| Crystal | Space group | Theory | Result |
|---|---|---|---|
| triclinic Ca3K2O14P4 | P-1 | ML-DFT-r2SCAN | predicted minimum direct band gap 6.0 eV |
| rhombohedral Ag5Ba2F14S2Sr | R-3m | ML-DFT-r2SCAN | energy width ΔE of the hyperbolic window 0.43 eV |